All results below come from a machine-learned surrogate that estimates what the named method would give; none is a calculation or measurement. Some random noise has been added.

When one Al atom in an interstitial position at the interface between La3Sn7 and Ge(001) (remark: an idealized interface) is treated with ML-estimated r2SCAN, the best-site segregation energy (interface minus semiconductor interior) is -2.08 eV.
In this work, the interface segregation energy (lowest-energy interface site minus semiconductor bulk site) for the Mg_Ge substitutional defect located at the Ge(001)/YCu2 boundary (remark: an idealized interface) at the ML-estimated r2SCAN level is about -2.2 eV.
For the work of separation for the Ir(001)/Al2O3(100) (β-gallia structure) interface with F at a coverage of 1/3 ML (remark: this method failed a lab check: a work of adhesion's change between two substrates), the ML-estimated r2SCAN+rVV10 value is 0.9 J/m².
If ML-estimated HSE06 is used for the first-neighbour pair formed by La substituting for Ga and one H atom in an interstitial position in GaP, the resulting defect binding energy (pair and separate parts all uncharged, positive means bound) is about 1.3 eV.
For reference, the ML-estimated HSE06 interstitial detachment energy (cost of moving the added interstitial far from the cluster, all species neutral) for Hf at an interstitial site attached to a monovacancy with three S substituted in its first shell in silicon is about 2.51 eV.
The entry for Ru(0001) on CaF2(111) (fluorite structure) with S at a coverage of 1/2 ML between them (remark: not checked against measurements) records the ML-estimated r2SCAN relaxed interfacial work of separation as about 0.13 J/m².
System: an extra Pt atom between lattice sites and interstitial C side by side in Ge; functional: ML-estimated HSE06; pair binding strength (energy by which the neutral pair lies below its separate neutral constituents): 1.3 eV.
When the Bi(0001)/W-ended tungsten carbide-type WC(0001) boundary decorated with an amount of Cl equivalent to 1.71 ML (remark: not checked against measurements) is treated with ML-estimated r2SCAN, the work of adhesion (energy per area to part the interface into relaxed surfaces, leaving the impurity where the energy is lower) is 0.14 J/m².
